ML estimates for possibly hypothetical materials (not first-principles results)

When Sc5Al2Sn intermetallic (I4/mcm) is calculated with ML-r2SCAN, the mean atomic volume is 22.3 Å^3/atom. When MgCuSb (P4/mnc) is calculated with ML-r2SCAN, the formation energy with SOC is -0.23 eV per atom. When AcInO3 (Pnma) is calculated with ML-r2SCAN, the ionic contribution to the dielectric constant is 18.6. When P-6m2 GaSe(0001) on P4/nmm ThOS(001) is calculated with ML-r²SCAN+rVV10, the interfacial dipole is -0.19 eV.